| crystal | space group | system | theory | result |
|---|---|---|---|---|
| Ra2VO4 | I4/mmm | at 300 K | ML-DFT-r2SCAN | heat capacity weighted anharmonic linewidth percent of frequency 3.8 |
| trigonal Y4Al6B15Mo6Ir9 | P3m1, trigonal | - | ML-DFT-r2SCAN | interband ε2 (1.25 eV) 21 |